ML-DFT (r2SCAN) predicts that ZnAu2F8 in P21/c (at 300 K) has a monoisotopic lattice thermal conductivity of 1.40 W/mK.
ML-r²SCAN+rVV10 predicts that AgSbTeSe in R3m, rhombohedral (remark: without LO-TO splitting) has a maximum zone-center phonon frequency (no LO-TO splitting) of 170 cm-1.
ML-r²SCAN+rVV10 gives amorphous boron silicon barium oxide (Si/(B+Si+Ba) = 0.25, Ba/(B+Si+Ba) = 0.03) (remark: a learned potential made the glass) a density of 2.12 g/cm3.
ML-DFT (r2SCAN) gives the crystalline W3Zr/a-HfO2 interface (remark: a learned potential made the glass) a rigid work of separation of 3.49 J m⁻².
ML-hybrid DFT (HSE06) gives KMoO2(PO4) in P-1, triclinic an estimated bandgap of 4.30 eV.
ML-r²SCAN+rVV10 predicts that Na2Al7CuSe12 in P1, triclinic (at 300 K) has a monoisotopic lattice thermal conductivity of 1.07 W/mK.
ML-r²SCAN+rVV10 predicts that CsTl3Sn4S6 in P2, monoclinic has an effective mass of holes of 0.73 m_e.
ML-hybrid DFT (HSE06) gives RhPt3Ge4 in Pm, monoclinic an estimated bandgap of 0.00 eV.